# Output of a DFT surrogate for real and hypothetical materials

Compound & Space group & System & Theory & Remark & Result \\
\hline
Ra7In2Se6F8 & C2/m & V_Se^0, Se-rich conditions & ML-r2SCAN & - & E_f 1.91 eV \\
GaAs/In0.0625Ga0.9375P0.3125Sb0.6875 heterojunction on a (001) GaP substrate & - & - & ML-HSE06 + spin-orbit coupling & this method failed a lab check & valence band offset Ev(GaAs) − Ev(In0.0625Ga0.9375P0.3125Sb0.6875) -0.87 eV \\